Estimates, from a fitted model

ML-estimated thermionic work function [eV]:
CeSn₆ 4.1
CsGa 1.6
Sr₅Sn₄ 2.8
AsMo₂S₄ 5.3
InBiSi 4.3
La₀.₁Sr₀.₉B₆ 2.9
Y₂Ag 3.1
MnAlTe8Mo4 4.8
BeTe₂ 4.8
SrPb₄ 3.6
TiH₆CNCl₃ 5.0
CuRu₂Se₄ 5.0
HoTeBr 4.8
Bi₂Pt₂PbO₈ 4.9
BiSeCl 5.2
AlTe₂ (Pmn2₁, no. 31) 4.9
RbNi₂As₂ 1.2
RbAl(CN)4 4.8
CuSb(PSe₃)₂ 5.2
Y1.2Sc0.8C3N6 (R-3c) 4.8
TlTe2Bi0.5Sb0.5 4.8
Hf₀.₀₁₅₂Nb₀.₇₄₆₈B₂ 4.5
RbHfBiS₄ 4.1
B₂Te 4.7
BaSi₄ 3.6
Ge₁.₉₂₈Sb₁.₈₂Te₄.₆₄Pb₀.₃₆₇₈In₀.₂₄₅₂ 4.9
MnReSe₃ 4.9
Ca(ErS₂)₂ 4.3
ZrS₁.₂₆Se₀.₇₄ 5.3